Compound; Symmetry; System; Functional; Heat-capacity-weighted anharmonic phonon linewidth as a percentage of frequency
Bi12AuIn19O48 (bismuth gold indium oxide); Cmm2; at T = 300 K; ML-DFT (r2SCAN); 3.90
Na3Ca2MgV3O12; Pnma; at T = 300 K; ML-DFT (r2SCAN); 4.73
ordered InBTe1.5S1.5; C2/m; at T = 300 K; ML-r2SCAN+rVV10; 2.04
SnPb7S16; Cm; at 300 K; ML-r2SCAN+rVV10; 5.33